# Machine-learning estimates for possibly hypothetical materials (not first-principles results)

Within ML-r²SCAN+rVV10 with HSE06 band edges, CuAu(101) on LiTaO₃(11−20) is found to have an n-type Schottky barrier of 1.50 eV.